Estimates, from a fitted model

For each compound: ML-estimated effective electron mass [m₀]; ML-estimated band gap [eV]; ML-estimated modulus of rigidity [GPa]; ML-estimated tensile modulus [GPa]; ML-estimated Debye temperature Θ_D [K]
Sm$_{2}$TeS$_{2}$ is 0.68 2.16 27.2 70 230
SrSnLa$_{2}$O$_{6}$ is 0.62 4.44 61 155 410
CdIn1.7Al0.3Se4 is 0.144 1.92 17.0 44.0 190